Ga$_3$Au$_2$Y (11-3) (C2/m) / ML-r2SCAN / r²SCAN adsorption energy of H -0.17 eV
Ba3V2O8 (R-3m), (0001) surface / ML-RPBE / E$_{ads}$ of OH (RPBE) 2.05 eV
Ni$_3$Ti$_2$Mg (100) (P4/mmm) / ML-RPBE / RPBE adsorption energy of N -2.16 eV
CuCa$_2$Si (0001) (R3m) / an ML model of the study of adsorption in HSE06+D4 (starting from r2SCAN's structures) / N adsorption energy (HSE06+D4) -1.10 eV
YNd$_3$C$_2$ (0001) (P6$_3$/mcm) / ML-RPBE / RPBE adsorption energy of H -0.90 eV
Fe13Ge2 (P-1), (010) surface / ML-r2SCAN / r²SCAN adsorption energy of F -1.28 eV
MoN (10-12) (P3m1) / ML-RPBE / RPBE adsorption energy of H -0.70 eV
InNb$_6$Ta$_6$Mg$_4$GeC$_9$ (001) (Cm) / an ML model of the study of adsorption in HSE06 (starting from r2SCAN's structures) / hydrogen adsorption energy calculated with the HSE06 hybrid functional -0.33 eV
As$_3$Se$_4$ (100) (C2/m) / ML-BEEF-vdW, on RPBE's structures / E$_{ads}$(N) from BEEF-vdW 1.79 eV
ordered MgSn$_{0.5}$Si$_{0.5}$P$_2$ (102) (I-4) / ML-RPBE / RPBE adsorption energy of O -0.33 eV
Nb$_3$Mg$_2$YC$_2$ (100) (Imm2) / ML-r2SCAN / r²SCAN adsorption energy of H -1.19 eV
TiO$_2$ (100) (Pbcn) / an ML model of the study of adsorption in HSE06 (starting from r2SCAN's structures) / fluorine adsorption energy calculated with the HSE06 hybrid functional 1.62 eV
Zr$_5$Ge$_4$ (10-10) (P6$_3$/mcm) / ML-RPBE / RPBE adsorption energy of H -1.00 eV
Rh$_2$Fe$_3$Er (0001) (P6$_3$/mmc) / ML-r2SCAN / r²SCAN adsorption energy of F -2.18 eV
Ta$_5$ZrN$_5$ (31-2) (C2/m) / ML-RPBE / RPBE adsorption energy of N -1.91 eV
KSrSc6Au8Ge8 (P3), (01-12) surface / ML-RPBE / RPBE adsorption energy of H -0.26 eV